# Neural-network predictions for possibly hypothetical materials (not first-principles results)

[ML-DFT-HSE06] CuInGeS4 (space group I-4, tetragonal): high-frequency relative permittivity = 5.94
[ML-DFT-r2SCAN] ThCu2Ga (001) (space group P2_1/m, monoclinic): γ_surf = 1.42 J m-2
[ML-r2SCAN+rVV10] C12H11NCu6 (space group P-1): electron effective mass = 2.19 m0
[ML-DFT-r2SCAN] La5GeSb6P6Rh19 (space group P-4m2, tetragonal): incompressibility = 158 GPa
[ML-RPBE] V7MnBe16 (001) (space group Pmma, orthorhombic): RPBE adsorption energy of C = 0.97 eV
[ML-DFT-r2SCAN] ScVRu2 (101) (space group I4/mmm, tetragonal): electron work function = 3.53 eV
[ML-r2SCAN+rVV10] Mg2SnSe2Br2 (10-2) (space group P2_1/c, monoclinic): γ_surf = 0.31 J m-2
[ML-r2SCAN+rVV10] Mn2SeS6 (space group C2/m, monoclinic), evaluated at temperature T = 300 K: lattice contribution to thermal conductivity in the isotopically pure limit = 15.6 W/(m·K)
[ML-r2SCAN+rVV10 with HSE06 band edges] ML Bi2Se3 contacted by Cu (111) (remark: this method failed a lab check): φ_Bn = -0.88 eV
[ML-DFT-r2SCAN] In2ZnRh2O6 (space group R3): electron effective mass = 0.37 m0
[ML-HSE06+SOC] InxGa1−xP (x = 0.4375)–AlAs1−xPx (x = 0.875) heterointerface on a (001) GaAs substrate (remark: this method failed a lab check): hole barrier from the first layer into the second layer = 0.37 eV
[ML-DFT-r2SCAN] amorphous ZrO2 covered by Ga3C (remark: a learned potential made the glass; this method failed a lab check): effective gate work function φ_m,eff = 3.94 eV
[ML-DFT-r2SCAN] amorphous Fe60Co29P11 (remark: a learned potential made the glass; the modulus is about 15% above a fully relaxed glass's): Young's modulus E = 152 GPa
[ML-DFT-r2SCAN] NbVInC (space group P-3m1, trigonal): incompressibility = 160 GPa
[ML-r2SCAN+rVV10] a-(ZnO)0.756(GeO2)0.207(In2O3)0.036 (remark: a learned potential made the glass): density = 5.39 g/cm³
[ML-r2SCAN with HSE06 band edges] Li2Al4Te7 (space group C2, monoclinic), Nb substituting for Te (Nb_Te), in the growth regime where the defect forms most readily (remark: further charges may be stable): formation energy for E_F in the middle of the band gap = 3.43 eV
[ML-DFT-r2SCAN] BaCu3Rh4O12 (space group Pm, monoclinic): incompressibility = 190 GPa
[ML-DFT-r2SCAN] amorphous SiO2 covered by Zn3W (remark: a learned potential made the glass): unrelaxed work of separation = 0.24 J m-2
[ML-DFT-r2SCAN] KNO3 (space group Pnma, orthorhombic): electron effective mass = 4.2 m0
[ML-DFT-r2SCAN] Y4Hg5Ir10Os6Pd2 (space group P3m1), neutral Y vacancy, Y-rich: formation energy E_f = 4.66 eV
[ML-r2SCAN with HSE06 band edges] CaNb2N4 (space group Cmcm, orthorhombic), native N interstitial (N_i) (remark: further charges may be stable): (0/−) defect level above the top of the valence band = 0.86 eV
[ML-DFT-r2SCAN] Li2SrZn4 (space group I4/mmm, tetragonal): formation energy = -0.18 eV per atom
[ML-HSE06+SOC] In0.625Ga0.375As0.6875P0.3125/In0.625Al0.375As on In0.5Al0.5As0.375P0.625(001) (remark: this method failed a lab check): hole barrier from the first layer into the second layer = 0.02 eV
[ML-HSE06+SOC] Si0.84375Ge0.15625/Si0.875Ge0.125 on Zn0.1875Mg0.8125S(001) (remark: this method failed a lab check): electron barrier from the first layer into the second layer = 0.00 eV
[ML-r2SCAN+rVV10] Mg2TeO5 (space group C2/c, monoclinic): estimated bandgap energy = 3.27 eV
[ML-r2SCAN+rVV10 with HSE06 band edges] P-3m1 PtSe2 (0001)/Fd-3m CoCr2O4 (111) (remark: this method failed a lab check): φ_Bn = 2.13 eV
[ML-r2SCAN with HSE06 band edges] Cs4Li3TaAs4 (space group I-42m, tetragonal), As on the Li site (As_Li) (remark: further charges may be stable): (0/−) defect level above the top of the valence band = 1.48 eV
[ML-DFT-r2SCAN] TaFe7As9Au15 (space group P-42m, tetragonal), neutral vacant Ta site (Va_Ta), Ta-rich growth conditions: formation energy E_f = 1.02 eV
[ML-DFT-HSE06] Be2Ge2AsP3 (20-1) (space group C2, monoclinic), from the bulk band edges: valence band maximum below the vacuum level = 5.43 eV
[ML-DFT-r2SCAN] SnV2Cl6 (space group P2/m, monoclinic): estimated bandgap energy = 1.73 eV
[an ML model of a learned potential] a-(SiO2)0.97(MgO)0.03: density = 2.19 g/cm³
[ML-DFT-r2SCAN] Pt7Cu/Cd2SeTe (001): interface energy per unit area = 0.65 J m-2